{"compound": "InAs₀.₅P₀.₅/Al₀.₈₇₅Ga₀.₁₂₅Sb heterojunction, strained to InP (001)", "method": "ML-HSE06 + spin-orbit coupling", "remark": "this method failed a lab check", "CBO (second layer relative to the first layer) [eV]": 0.81}
{"compound": "GaAs0.9375P0.0625/In0.3125Ga0.6875P on AlP(001)", "method": "ML-HSE06 + spin-orbit coupling", "remark": "this method failed a lab check", "CBO (second layer relative to the first layer) [eV]": 0.00}
{"compound": "In₀.₁₈₇₅Ga₀.₈₁₂₅Sb/In₀.₄₃₇₅Al₀.₅₆₂₅As heterojunction, strained to InAs (001)", "method": "ML-HSE06 + spin-orbit coupling", "remark": "this method failed a lab check", "CBO (second layer relative to the first layer) [eV]": -0.16}
{"compound": "Al0.625Ga0.375As0.25Sb0.75/AlP on GaAs(001)", "method": "ML-HSE06 + spin-orbit coupling", "remark": "this method failed a lab check", "CBO (second layer relative to the first layer) [eV]": -0.39}
{"compound": "Al₀.₈₇₅Ga₀.₁₂₅As₀.₆₈₇₅P₀.₃₁₂₅/Al₀.₅₆₂₅Ga₀.₄₃₇₅As₀.₆₂₅P₀.₃₇₅ heterojunction, strained to InAs (001)", "method": "ML-HSE06 + spin-orbit coupling", "remark": "this method failed a lab check", "CBO (second layer relative to the first layer) [eV]": 0.01}
{"compound": "Cd₀.₆₈₇₅Mg₀.₃₁₂₅S/In₀.₅Al₀.₃₇₅Ga₀.₁₂₅As heterojunction, strained to InP (001)", "method": "ML-HSE06 + spin-orbit coupling", "remark": "this method failed a lab check", "CBO (second layer relative to the first layer) [eV]": 0.04}
{"compound": "In₀.₆₈₇₅Ga₀.₃₁₂₅As/MgS₀.₃₇₅Se₀.₃₁₂₅Te₀.₃₁₂₅ heterojunction, strained to InP (110)", "method": "ML-HSE06 + spin-orbit coupling", "remark": "this method failed a lab check", "CBO (second layer relative to the first layer) [eV]": 1.19}
{"compound": "GaAs₀.₃₁₂₅Sb₀.₆₈₇₅/InAs heterojunction, strained to Si₀.₂₅Ge₀.₇₅ (001)", "method": "ML-HSE06 + spin-orbit coupling", "remark": "this method failed a lab check", "CBO (second layer relative to the first layer) [eV]": -0.78}
{"compound": "In₀.₀₆₂₅Al₀.₆₈₇₅Ga₀.₂₅N/In₀.₀₆₂₅Al₀.₉₃₇₅N heterojunction, strained to AlN (0001)", "method": "ML-HSE06 + spin-orbit coupling", "remark": "this method failed a lab check", "CBO (second layer relative to the first layer) [eV]": 0.39}
{"compound": "In₀.₅Ga₀.₅As/In₀.₃₇₅Al₀.₆₂₅As heterojunction, strained to GaSb (001)", "method": "ML-HSE06 + spin-orbit coupling", "remark": "this method failed a lab check", "CBO (second layer relative to the first layer) [eV]": 0.69}
{"compound": "GaSb/Al₀.₄₃₇₅Ga₀.₅₆₂₅As₀.₁₂₅Sb₀.₈₇₅ heterojunction, strained to InP (110)", "method": "ML-HSE06 + spin-orbit coupling", "remark": "this method failed a lab check", "CBO (second layer relative to the first layer) [eV]": 0.08}
{"compound": "In0.125Ga0.875As/Al0.75Ga0.25As0.75P0.25 on AlAs(001)", "method": "ML-HSE06 + spin-orbit coupling", "remark": "this method failed a lab check", "CBO (second layer relative to the first layer) [eV]": 0.28}
{"compound": "In₀.₂₅Ga₀.₇₅N/In₀.₃₁₂₅Al₀.₆₈₇₅N heterojunction, strained to GaN (0001)", "method": "ML-HSE06 + spin-orbit coupling", "remark": "this method failed a lab check", "CBO (second layer relative to the first layer) [eV]": 0.49}
{"compound": "AlAs₀.₃₇₅Sb₀.₆₂₅/Zn₀.₆₈₇₅Cd₀.₃₁₂₅Se₀.₈₁₂₅Te₀.₁₈₇₅ heterojunction, strained to InP (001)", "method": "ML-HSE06 + spin-orbit coupling", "remark": "this method failed a lab check", "CBO (second layer relative to the first layer) [eV]": -0.61}
{"compound": "Al₀.₂₅Ga₀.₇₅As₀.₈₇₅P₀.₁₂₅/MgS heterojunction, strained to GaAs₀.₁₈₇₅P₀.₈₁₂₅ (110)", "method": "ML-HSE06 + spin-orbit coupling", "remark": "this method failed a lab check", "CBO (second layer relative to the first layer) [eV]": 0.17}
{"compound": "Zn₀.₃₇₅Cd₀.₆₂₅Se/In₀.₄₃₇₅Ga₀.₅₆₂₅As₀.₈₇₅P₀.₁₂₅ heterojunction, strained to InP (001)", "method": "ML-HSE06 + spin-orbit coupling", "remark": "this method failed a lab check", "CBO (second layer relative to the first layer) [eV]": -0.09}
{"compound": "Ge₀.₈₇₅Sn₀.₁₂₅/Si₀.₇₁₈₇₅Ge₀.₁₈₇₅Sn₀.₀₉₃₇₅ heterojunction, strained to Si₀.₈₇₅Ge₀.₁₂₅ (110)", "method": "ML-HSE06 + spin-orbit coupling", "remark": "this method failed a lab check", "CBO (second layer relative to the first layer) [eV]": -0.03}
{"compound": "Al₀.₈₁₂₅Ga₀.₁₈₇₅As₀.₈₇₅Sb₀.₁₂₅/Si₀.₉₆₈₇₅Sn₀.₀₃₁₂₅ heterojunction, strained to GaAs₀.₄₃₇₅P₀.₅₆₂₅ (001)", "method": "ML-HSE06 + spin-orbit coupling", "remark": "this method failed a lab check", "CBO (second layer relative to the first layer) [eV]": -0.31}
{"compound": "In₀.₀₆₂₅Al₀.₉₃₇₅N/Al₀.₆₈₇₅Ga₀.₃₁₂₅N heterojunction, strained to AlN (0001)", "method": "ML-HSE06 + spin-orbit coupling", "remark": "this method failed a lab check", "CBO (second layer relative to the first layer) [eV]": -0.09}
{"compound": "In0.375Al0.375Ga0.25As0.8125P0.1875/GaAs0.375P0.25Sb0.375 on GaP0.625Sb0.375(001)", "method": "ML-HSE06 + spin-orbit coupling", "remark": "this method failed a lab check", "CBO (second layer relative to the first layer) [eV]": 0.10}
{"compound": "Hg₀.₅₆₂₅Zn₀.₁₈₇₅Cd₀.₂₅S₀.₇₅Se₀.₂₅/AlAs₀.₈₁₂₅Sb₀.₁₈₇₅ heterojunction, strained to AlAs (001)", "method": "ML-HSE06 + spin-orbit coupling", "remark": "this method failed a lab check", "CBO (second layer relative to the first layer) [eV]": 1.20}
{"compound": "Zn₀.₁₈₇₅Cd₀.₈₁₂₅Se/MgS₀.₆₂₅Te₀.₃₇₅ heterojunction, strained to InP (001)", "method": "ML-HSE06 + spin-orbit coupling", "remark": "this method failed a lab check", "CBO (second layer relative to the first layer) [eV]": 1.36}
{"compound": "In0.625Al0.375As/InAs on GaSb(001)", "method": "ML-HSE06 + spin-orbit coupling", "remark": "this method failed a lab check", "CBO (second layer relative to the first layer) [eV]": -0.47}
{"compound": "In0.1875Al0.625Ga0.1875N/In0.1875Al0.5625Ga0.25N on Al0.1875Ga0.8125N(0001)", "method": "ML-HSE06 + spin-orbit coupling", "remark": "this method failed a lab check", "CBO (second layer relative to the first layer) [eV]": -0.07}
{"compound": "Zn0.3125Cd0.6875S0.25Se0.5625Te0.1875/GaP0.125Sb0.875 on InAs(001)", "method": "ML-HSE06 + spin-orbit coupling", "remark": "this method failed a lab check", "CBO (second layer relative to the first layer) [eV]": 0.37}
{"compound": "In₀.₁₈₇₅Ga₀.₈₁₂₅As₀.₆₈₇₅Sb₀.₃₁₂₅/Al₀.₀₆₂₅Ga₀.₉₃₇₅Sb heterojunction, strained to InP (001)", "method": "ML-HSE06 + spin-orbit coupling", "remark": "this method failed a lab check", "CBO (second layer relative to the first layer) [eV]": 0.62}
{"compound": "InAs/In0.9375Ga0.0625As0.5Sb0.5 on InAs(001)", "method": "ML-HSE06 + spin-orbit coupling", "remark": "this method failed a lab check", "CBO (second layer relative to the first layer) [eV]": 0.29}
{"compound": "In₀.₁₈₇₅Al₀.₄₃₇₅Ga₀.₃₇₅As₀.₈₁₂₅P₀.₁₈₇₅/Al₀.₈₇₅Ga₀.₁₂₅Sb heterojunction, strained to AlAs₀.₄₃₇₅P₀.₅₆₂₅ (001)", "method": "ML-HSE06 + spin-orbit coupling", "remark": "this method failed a lab check", "CBO (second layer relative to the first layer) [eV]": -0.42}
{"compound": "In₀.₇₅Ga₀.₂₅As/InAs₀.₃₁₂₅P₀.₆₈₇₅ heterojunction, strained to GaAs (001)", "method": "ML-HSE06 + spin-orbit coupling", "remark": "this method failed a lab check", "CBO (second layer relative to the first layer) [eV]": 0.25}
{"compound": "In0.25Ga0.75N/Cd0.0625Zn0.9375O on GaN(0001)", "method": "ML-HSE06 + spin-orbit coupling", "remark": "this method failed a lab check", "CBO (second layer relative to the first layer) [eV]": 0.14}
{"compound": "AlAs₀.₁₈₇₅P₀.₈₁₂₅/InAs heterojunction, strained to Ge (110)", "method": "ML-HSE06 + spin-orbit coupling", "remark": "this method failed a lab check", "CBO (second layer relative to the first layer) [eV]": -0.49}
{"compound": "Al0.25Ga0.75As/AlAs0.8125P0.1875 on GaAs(001)", "method": "ML-HSE06 + spin-orbit coupling", "remark": "this method failed a lab check", "CBO (second layer relative to the first layer) [eV]": -0.19}